PbAcO(AsO4) (space group P-1), at 300 K
functional: ML-r2SCAN
isotopically pure lattice thermal conductivity: 1.65 W/(m K)

hexagonal HgIn2Se2 (space group P-6m2), T = 300 K
functional: ML-r2SCAN
isotopically pure lattice thermal conductivity: 1.76 W/(m K)

Ra3Lu2Al4Se4O8 (space group P4/nmm), at 300 K
functional: ML-r2SCAN+rVV10
isotopically pure lattice thermal conductivity: 3.4 W/(m K)

rhombohedral BF2KO3Zn2 (space group R32), T = 300 K
functional: ML-r2SCAN
isotopically pure lattice thermal conductivity: 1.43 W/(m K)

monoclinic Ca2CuO3 (dicalcium cuprate) (space group C2/c), T = 300 K
functional: ML-r2SCAN
isotopically pure lattice thermal conductivity: 5.0 W/(m K)

monoclinic F7Mn2Rb3 (space group C2), T = 300 K
functional: ML-r2SCAN+U
isotopically pure lattice thermal conductivity: 1.12 W/(m K)

rhombohedral Ba2CoO2Se2Zn (space group R32), T = 300 K
functional: ML-r2SCAN
isotopically pure lattice thermal conductivity: 2.91 W/(m K)

Ba4Mg2RuO8 (space group P222), at 300 K
functional: ML-r2SCAN
isotopically pure lattice thermal conductivity: 2.38 W/(m K)